Compound; Space group; Method; Result
K2LiNbS4; P-1; ML-r²SCAN and r²SCAN+rVV10; electronic permittivity 3.94
Ca₇O₃₂RaZr₁₂; Cm; ML-DFT (r2SCAN); electronic permittivity 3.80
Cs₄S₂SeTe₃; Pm; ML-r²SCAN and r²SCAN+rVV10; electronic permittivity 5.68
HgO₂Rb₂; I4/mmm; ML-hybrid DFT (HSE06); electronic permittivity 2.85
ClORb₃; Pnma; ML-hybrid DFT (HSE06); electronic permittivity 2.62
Li₂MgO₈Ta₄; P2/m; ML-DFT (r2SCAN); electronic permittivity by r2SCAN 7.19
GeMg₂N₄W; Pmn2₁; ML-DFT (r2SCAN); electronic permittivity 6.14
CaK₃Mn₄O₁₆SrY₃; Pm; ML-DFT (r2SCAN); electronic permittivity 5.55
Al₂BaSe₄; I4/m; ML-hybrid DFT (HSE06); electronic permittivity 4.91
Ga₅GeO₁₄Tb₃; P3; ML-DFT (r2SCAN); electronic permittivity by r2SCAN 3.76
CuF₆Hf; P1̄; ML-hybrid DFT (HSE06); electronic permittivity 2.19
scheelite-type F₄SrZn; -; ML-DFT (r2SCAN); electronic permittivity by r2SCAN 2.22
La3Y13Ta2O29; P-1; ML-hybrid DFT (HSE06); electronic permittivity 3.84
Ga₂Rb₇Te₉Tl; P1̄; ML-DFT (r2SCAN); electronic permittivity by r2SCAN 5.45
Be2InGa3Te6S2; I-4; ML-DFT (r2SCAN); electronic permittivity by r2SCAN 7.95
Be₄Cd₂Mg₃Te₉; Cc; ML-hybrid DFT (HSE06); electronic permittivity 6.32
Ba₄InO₈Ta; Cmmm; ML-DFT (r2SCAN); electronic permittivity 4.11
BaCdO2; R-3m; ML-hybrid DFT (HSE06); electronic permittivity 4.08
TeAs3; P42/m; ML-hybrid DFT (HSE06); electronic permittivity 11.2
GeOSb; Pnna; ML-r²SCAN and r²SCAN+rVV10; electronic permittivity 8.3
CoGaO₅Sr₂; Cmc2₁; ML-HSE06, on the structure from r²SCAN+U; electronic permittivity 3.97
BaSrMn2O6; P31m; ML-DFT (r2SCAN); electronic permittivity by r2SCAN 5.50
AgLiS₃Zr; Cmcm; ML-HSE06, on the structure from r²SCAN; electronic permittivity in HSE06 7.56
NiFeP4O12; C2/c; ML-hybrid DFT (HSE06); electronic permittivity 2.65
Al₃InSe₄; Pm; ML-DFT (r2SCAN); electronic permittivity by r2SCAN 6.37
CoCuF₁₂Mg₄; P1; ML-hybrid DFT (HSE06); electronic permittivity 2.07
Fe₃Ga₂In₂O₁₂Ta; P222₁; ML-r²SCAN+U and HSE06; electronic permittivity 4.68
LuO₈P₂Y; P31m; ML-hybrid DFT (HSE06); electronic permittivity 2.85
LiHoCdP2; Pnma; ML-DFT (r2SCAN); electronic permittivity 10.6
Al2SeS2; Cc; ML-r²SCAN and r²SCAN+rVV10; electronic permittivity 4.79
CH8N4O4S; P-1; ML-hybrid DFT (HSE06); electronic permittivity 2.43
AgIn3O8; Pmma; ML-r²SCANh; electronic permittivity 5.63